To the reader: each result here is what a machine-learned model estimates the named functional would give, not a calculation or measurement. Some random noise has been added.

For reference, the ML-estimated HSE06 binding energy (positive if they attract) (between neutral defects) for interstitial N next to interstitial Ni in zinc-blende GaSb (F-43m) is 1.5 eV.
Based on ML-estimated HSE06, the interstitial detachment energy (cost of moving the added interstitial far from the cluster, all species neutral) for B at an interstitial site trapped by a vacancy with three P on neighbouring lattice sites in germanium is estimated at 4.0 eV.
Within ML-estimated r2SCAN, the interfacial work of separation for the molybdenum(110)-on-scandium oxide (110) (bixbyite structure) interface carrying 8.8 atoms of F per square nanometre (remark: not checked against measurements) comes to 1.35 J/m².
This section concerns an Y–Nb defect pair (Y$_{La}$–Nb$_{Al}$) in rhombohedral LaAlO$_{3}$ (R$\bar{3}$c), whose binding energy (positive if they attract) (between neutral defects) in ML-estimated HSE06 is 0.5 eV.
The ML-estimated HSE06 functional places the binding energy for neutral defects (positive means attraction) for a complex of a substitutional chromium atom and tantalum at an interstitial site in elemental silicon-I at 2.5 eV.
When the Ni–O complex (Ni(Si)–O(i)) in zinc blende Si0.5Ge0.5 (an ordered alloy) is treated with ML-estimated HSE06, the binding energy (positive if they attract) (between neutral defects) is 0.49 eV.
Our ML-estimated r2SCAN estimate of the segregation energy per atom (most stable interface position minus a position inside the semiconductor) for an interface between Ta0.9Nb0.1O2.5 and silicon(001) containing Sn at a site normally held by Si (remark: an idealized interface; a learned potential made the glass) is about 0.01 eV.
Checked the ML-estimated r2SCAN segregation energy per atom (most stable interface position minus a position inside the semiconductor) for Pt at an interstitial site at the buried interface of VRh-covered germanium(001) (remark: an idealized interface) and got -1.5 eV.
For the hafnium vacancy adjacent to beryllium incorporated on the hafnium sublattice in zircon-type hafnium orthosilicate, we find the ML-estimated HSE06 complex binding energy (energy released on pairing) for neutral defects to be 0.9 eV.
Within ML-estimated r2SCAN, the segregation energy (minimum dopant energy over interface sites minus its energy within the semiconductor) for Te substituting for Si sitting between the Hf2Cu (relaxed from COD 1524980) film and the SiGe(110) surface (remark: an idealized interface) comes to about -1.9 eV.
[ML-estimated r²SCAN+rVV10] The relaxed work of adhesion for Pt3Sn(111) bonded to magnesium fluoride (101) (rutile structure) with S at an areal density of 13.8 nm^-2 in between (remark: this method failed a lab check: a work of adhesion's change between two substrates) is 0.35 J/m².
Estimated E_bind (neutral defects, energy released on pairing) for the La(Zn)-V(Zn) associate in zinc-blende ZnS (ML-estimated HSE06): about 4.3 eV.
When a V_Ti-Au_i pair in tetragonal STO (I4/mcm) is treated with ML-estimated HSE06, the binding energy (energy cost of separating the pair) for neutral pair from neutral constituents is 5.2 eV.
ML-estimated HSE06 | a Pt dopant on a Ge site paired with a vanadium interstitial in tetragonal germanium(IV) oxide | Eb for neutral pair from neutral constituents (> 0 is attractive) | 2.7 eV
For iridium oxide (110) (rutile structure) coated with platinum(111), with C at 0.83 monolayer coverage at the boundary (remark: not checked against measurements), the ML-estimated r2SCAN relaxed separation energy per unit area is about 2.1 J/m².
Next is vanadium(110) on lanthanum oxyorthosilicate (-101) (X1 oxyorthosilicate structure) with 9.7 atoms/nm² of Mn where the two meet (remark: not checked against measurements), where ML-estimated r2SCAN puts the relaxed separation work at about 1.1 J/m².
The ML-estimated HSE06 number for the pair binding energy for neutral pair from neutral constituents (positive = bound) of a vacancy of Se next to Au on W's site in 2H-WSe2 (P63/mmc) is 1.6 eV.
In ML-estimated HSE06, the incremental binding energy (separate cluster and interstitial minus the combined complex, all neutral) associated with the defect in Ge made by adding Na at an interstitial site to the vacancy-centred S3V cluster is 2.5 eV.
